compound; space group; functional; predicted least direct gap with spin-orbit coupling [eV]
NaCa2AcO4; P2/m; ML-HSE06; 4.4
Ag3Bi2LaTe6; C2/m; ML-r²SCAN+rVV10; 0.7
BaZr2TeO8; P-62m; ML-HSE06; 4.6
Se18H30Cl2O2P2PtCr2; P-1; ML-r²SCAN+rVV10; 1.2